Neural-network predictions for possibly hypothetical materials (not first-principles results):

When melt-quenched amorphous Ga13Si35As18Se34 is calculated with ML-r2SCAN+D3 (remark: a learned potential made the glass), the ΔE_form is -0.2 eV per atom.

When melt-quenched amorphous Si0.45Ti0.31Ta0.24O1.516N0.403 is calculated with ML-r2SCAN (remark: a learned potential made the glass), the ΔE_form is -2.5 eV per atom.

We ran ML-r2SCAN on amorphous S57Sr32La11 oxynitride with 18% N (remark: a learned potential made the glass) and found that its ΔE_form is -2.4 eV per atom.

When melt-quenched amorphous Si31Se15S54 is calculated with ML-r2SCAN+D3 (remark: a learned potential made the glass), the ΔE_form is -0.5 eV per atom.

When melt-quenched amorphous Ta0.47Te0.32Y0.21O1.855N0.183 is calculated with ML-r2SCAN (remark: a learned potential made the glass), the ΔE_form is -2.5 eV per atom.

When amorphous Si0.74Sr0.26OxNy (N/(N+O) = 0.11) is calculated with ML-r2SCAN (remark: a learned potential made the glass), the ΔE_form is -2.8 eV per atom.

We ran ML-r2SCAN on amorphous Sr58As33Ta9 oxide (remark: a learned potential made the glass) and found that its ΔE_form is -2.8 eV per atom.

When amorphous Ga59Al41 oxynitride with 36% N is calculated with ML-r2SCAN (remark: a learned potential made the glass), the ΔE_form is -2.0 eV per atom.

We ran ML-r2SCAN on amorphous Al50Si32Sr18 oxide (remark: a learned potential made the glass) and found that its ΔE_form is -3.1 eV per atom.

We ran ML-r2SCAN on melt-quenched amorphous Si0.92Mg0.08O1.235N0.457 (remark: a learned potential made the glass) and found that its ΔE_form is -2.3 eV per atom.

We ran ML-r2SCAN on amorphous Al37Si33Y30 oxide (remark: a learned potential made the glass) and found that its ΔE_form is -3.3 eV per atom.

We ran ML-r2SCAN on amorphous Si74Ta20Ti6 oxynitride with 30% N (remark: a learned potential made the glass) and found that its ΔE_form is -2.3 eV per atom.

We ran ML-r2SCAN+D3 on melt-quenched amorphous Ge32Se38S30 (remark: a learned potential made the glass) and found that its ΔE_form is -0.2 eV per atom.

We ran ML-r2SCAN on amorphous Al40Mg35Si25 oxide (remark: a learned potential made the glass) and found that its ΔE_form is -3.0 eV per atom.

We ran ML-r2SCAN on amorphous Ta70Si30 oxynitride with 24% N (remark: a learned potential made the glass) and found that its ΔE_form is -2.4 eV per atom.

When melt-quenched amorphous Si0.69Ti0.18Ta0.13O1.77N0.197 is calculated with ML-r2SCAN (remark: a learned potential made the glass), the ΔE_form is -2.7 eV per atom.